{"formula": "film of a-Ta0.6Ti0.4O1.67N0.42 on GaN", "xc": "ML-r2SCAN with hybrid band edges", "remark": "a learned potential made the glass; this method failed a lab check", "CBM of Ta0.6Ti0.4O1.67N0.42 relative to GaN [eV]": 0.6}
{"formula": "Sc2S3(001) (Fddd)/Zn2SnO4(100) (Imma) [spinel (110)] interface", "xc": "ML-r2SCAN+rVV10 with HSE06 band edges", "VBM of Sc2S3 relative to Zn2SnO4 [eV]": 1.5}